ML-r²SCAN gives a (112) slab of NiPt2Zn6 (No. 100) an adsorption energy of H by r2SCAN of -0.4 eV.
ML-HSE06 gives ScPtSi (No. 44) a predicted band gap of 0.0 eV.
ML-r²SCAN predicts that PrSbS4 (No. 142) (remark: without LO-TO splitting) has a highest zone-center phonon frequency of 397 cm⁻¹.
ML-r²SCAN predicts that a (111) slab of Ba2Sm2S3 (No. 63) has a work function of 2.3 eV.
ML-r2SCAN+rVV10 with HSE06 band edges gives a film of CoPt(100) on zinc metasilicate (010) (remark: this method failed a lab check) an electron barrier of 1.8 eV.
ML-r²SCAN gives Sb in the Rh matrix (T = 500 K) a free energy of segregation to grain boundaries of -0.7 eV.
ML-r2SCAN+rVV10 gives a (100) slab of CdGa2SiSb4 (No. 33) a surface energy of 0.6 J/m².
ML-RPBE predicts that a (0001) slab of PuMg21Fe2Au3 (No. 187) has an adsorption energy of H by RPBE of -0.3 eV.